Machine-learning estimates, not calculations

cubic LaP(100) covered by cubic ScAl3(110); surrogate r²SCAN+rVV10 (remark: this method failed a lab check: work of separation); ideal work of separation 1.3 J m-2
orthorhombic RuB2(100) covered by trigonal Ta2C(0001); surrogate r²SCAN+rVV10; ideal work of separation 5.3 J m-2
cubic CaO(100) covered by cubic Au(100); surrogate r²SCAN+rVV10 (remark: this method failed a lab check: work of separation); ideal work of separation 0.9 J m-2
tetragonal Ga2Te5(101) covered by hexagonal WC(10-10); surrogate r²SCAN+rVV10 (remark: this method failed a lab check: work of separation); ideal work of separation 1.1 J m-2
cubic NdCd(111) covered by hexagonal Ti3SiC2(0001); surrogate r²SCAN+rVV10; ideal work of separation 3.3 J m-2
cubic BaS(100) covered by monoclinic Ni5Ge3(100); surrogate r²SCAN+rVV10 (remark: this method failed a lab check: work of separation); ideal work of separation 1.6 J m-2
P63/mmc Dy(10-10) on R-3m SrZrN2(10-14); surrogate r²SCAN+rVV10 (remark: this method failed a lab check: work of separation); ideal work of separation 1.6 J m-2
Pm-3m TmAu(110) on Fm-3m Cu(110); surrogate r²SCAN+rVV10; ideal work of separation 3 J m-2
monoclinic TaSe3(001) covered by hexagonal TiB2(10-11); surrogate r²SCAN+rVV10; ideal work of separation 1.4 J m-2
hexagonal MoSe2(0001) covered by cubic Cu3Au(110); surrogate r²SCAN+rVV10 (remark: this method failed a lab check: work of separation); ideal work of separation 1.1 J m-2
cubic SrTe(100) covered by cubic LaNi2(100); surrogate r²SCAN+rVV10 (remark: this method failed a lab check: work of separation); ideal work of separation 0.9 J m-2
monoclinic Ni3Sn4(20-1) covered by hexagonal TaSi2(10-11); surrogate r²SCAN+rVV10; ideal work of separation 2.7 J m-2
orthorhombic YSi(001) covered by monoclinic ZrTe3(10-1); surrogate r²SCAN+rVV10; ideal work of separation 1.4 J m-2
trigonal Sc2C(0001) covered by hexagonal Pt2B(0001); surrogate r²SCAN+rVV10; ideal work of separation 4.4 J m-2
Pnma ThS2(001) on Cmc21 K2Se3(110); surrogate r²SCAN+rVV10; ideal work of separation 0.8 J m-2
cubic LaNi2(100) covered by cubic ZrN(100); surrogate r²SCAN+rVV10; ideal work of separation 2.1 J m-2
P63/mmc Ti2AlN(10-10) on P6/mmm SrAg5(10-10); surrogate r²SCAN+rVV10; ideal work of separation 1.5 J m-2
cubic ZrO2(110) covered by hexagonal Pd2Si(10-10); surrogate r²SCAN+rVV10 (remark: this method failed a lab check: work of separation); ideal work of separation 1.6 J m-2
tetragonal CoGa3(001) covered by cubic Sc3InN(100); surrogate r²SCAN+rVV10; ideal work of separation 2.9 J m-2
monoclinic AlNbO4(20-1) covered by trigonal Ta2C(01-11); surrogate r²SCAN+rVV10 (remark: this method failed a lab check: work of separation); ideal work of separation 1.1 J m-2
rhombohedral PdCoO2(01-12) covered by cubic PtSn2(110); surrogate r²SCAN+rVV10; ideal work of separation 1.4 J m-2
orthorhombic BaPd(010) covered by cubic HoTl(111); surrogate r²SCAN+rVV10; ideal work of separation 1.3 J m-2
cubic Rh(100) covered by hexagonal Ti3SiC2(10-12); surrogate r²SCAN+rVV10; ideal work of separation 4.3 J m-2
cubic TbHg(110) covered by hexagonal Co(0001); surrogate r²SCAN+rVV10; ideal work of separation 3.1 J m-2
R-3m Y2C(0001) on P63/mmc Dy(10-10); surrogate r²SCAN+rVV10; ideal work of separation 1.7 J m-2
P42/nmc HfO2(100) on R-3 MgPdF6(01-12); surrogate r²SCAN+rVV10; ideal work of separation 0.9 J m-2
GaSe(0001) [P-6m2] covered by orthorhombic CaAg(001); surrogate r²SCAN+rVV10 (remark: this method failed a lab check: work of separation); ideal work of separation 0.7 J m-2
rhombohedral CuRhO2(10-14) covered by cubic Ca(110); surrogate r²SCAN+rVV10 (remark: this method failed a lab check: work of separation); ideal work of separation 4.7 J m-2
cubic BN(110) covered by tetragonal MgF2(100); surrogate r²SCAN+rVV10; ideal work of separation 0.7 J m-2
P4/mmm MnIr(112) on P4/mmm MnPt(001); surrogate r²SCAN+rVV10; ideal work of separation 4 J m-2
cubic TiCoSb(110) covered by cubic Cu(110); surrogate r²SCAN+rVV10 (remark: this method failed a lab check: work of separation); ideal work of separation 2.6 J m-2
La(001) deposited on layered boron nitride-structured BN(0001); surrogate r²SCAN+rVV10 (remark: this method failed its lab check); ideal work of separation 0.3 J m-2